Compound	Space group	System	Theory	Remark	Result
PtBi2 deposited on InAlAs2(001)	-	-	ML-r²SCAN with HSE06 band edges	this method failed a lab check	n-type SBH 0.71 eV
SnSe	Pmn21	Se and Sn on each other's sites, charge: 0	ML-r²SCAN+rVV10	-	energy cost of swapping two nearby atoms 2.92 eV
YInO3	Pnma	(110) surface	ML-r²SCAN	-	surface energy 1.46 J/m^2
crystalline Ta3ZrC4 electrode on a-HfO2	-	-	ML-r²SCAN	a learned potential made the glass; this method failed a lab check	effective gate work function φm,eff 3.89 eV
amorphous Sr53Si26S21 oxide	-	-	ML-r²SCAN+rVV10	a learned potential made the glass	mass density 3.83 g/cc
2L-NbCoTe2	-	-	ML-r²SCAN+rVV10	this method failed a lab check	work of separation 0.372 J/m^2
As1 Bi2 Ca4 Ga6 Zr6(0001) slab	P-3m1, trigonal	-	ML-r²SCAN	-	work function Φ 3.02 eV
hexagonal WB2(0001)/tetragonal Ba2HfS4(001) stack	-	-	ML-r²SCAN+rVV10 with HSE06 band edges	this method failed a lab check	n-type SBH -0.93 eV
hexagonal Pt2Si3(10-10)/tetragonal PrOCl(001) stack	-	-	ML-r²SCAN+rVV10 with HSE06 band edges	this method failed a lab check; 4f levels left out	n-type SBH 2.43 eV
TlRbCoS2	Imm2	-	ML-r²SCAN+rVV10	-	electron effective mass m* 2.8 m0
Ag48 Hg4 S21 Se3	P-1, triclinic	-	ML-r²SCAN+rVV10	without LO-TO splitting	highest-frequency Γ mode without LO–TO splitting 311 cm-1
C1 Fe1 O4 Tl1	P-1, triclinic	-	ML-r²SCAN+U	without LO-TO splitting	highest-frequency Γ mode without LO–TO splitting 1459 cm-1
La5Ni10Te4Pt7	P42/mnm	-	ML-r²SCAN	-	plasma frequency 2.22 eV
Si0.6875Ge0.3125/Si0.75Ge0.25 on Ge(110)	-	-	ML-HSE06 + SOC	this method failed a lab check	CBO (second layer − the first layer) -0.04 eV
AlB2-type ThNi2(0001)/post-perovskite CaPtO3(010) stack	-	-	ML-r²SCAN+rVV10 with HSE06 band edges	this method failed a lab check	n-type SBH 0.90 eV
Ni3 O18 Pb3 S2 W2	R3, rhombohedral	-	ML-r²SCAN	-	predicted Eg 2.79 eV
GaAsSb (Sb content 62.5%)/In0.5625Al0.25Ga0.1875As heterostructure grown on Zn0.5Cd0.5Se(001)	-	-	ML-HSE06 + SOC	this method failed a lab check	VBO (first layer − the second layer) 0.67 eV
Cu1 Pt1 Sc2	P4/mmm, tetragonal	-	ML-r²SCAN	-	elastic shear modulus 46.0 GPa
Y6ThZr2Sc2Ga8O30	P-1	-	ML-r²SCAN	-	effective mass (holes) 4.2 m0
Al0.25Ga0.75Sb/Zn0.375Cd0.25Mg0.375S on InP(001)	-	-	ML-HSE06 + SOC	this method failed a lab check	CBO (second layer − the first layer) -0.34 eV
N5 Sc1 Si3	P2_12_12_1, orthorhombic	Mg_Sc	ML-DD-RSH-CAM	further charges may be stable	(0/-) defect level above the top of the valence band 1.44 eV
2L-Nb2AgF12	-	-	ML-r²SCAN+rVV10	this method failed a lab check	work of separation 0.255 J/m^2
Ag5 Ca1 La4	P4/mmm, tetragonal	-	ML-r²SCAN	-	plasma frequency 4.18 eV
PbTiO3/AgNbO3 heterostructure grown on SrZrO3(001)	-	-	an ML model of a dielectric-dependent hybrid + SOC	this method failed a lab check	CBO (second layer − the first layer) -0.34 eV